Estimated by a model fitted to DFT

Task: estimate the ML-estimated r2SCAN+rVV10 result for cubic V₃Sb (110)/tetragonal AlInAs₂ (112) [zincblende (110)] (remark: this method failed a lab check: work of separation).
Answer: ideal work of separation 3.35 J/m2

Q: What does ML-estimated r2SCAN+rVV10 give for cubic TmTl (111)/orthorhombic TlI (010) (remark: this method failed a lab check: work of separation)?
A: The ideal work of separation is 1.14 J/m2.

Task: estimate the ML-estimated r2SCAN+rVV10 result for cubic TiN (100)/orthorhombic OsAs₂ (101) (remark: this method failed a lab check: work of separation).
Answer: ideal work of separation 1.64 J/m2

Task: estimate the ML-estimated r2SCAN+rVV10 result for P42/mnm CoGa3(100) on P-3m1 CaMg2Sb2(10-11) (remark: this method failed a lab check: work of separation).
Answer: ideal work of separation 1.03 J/m2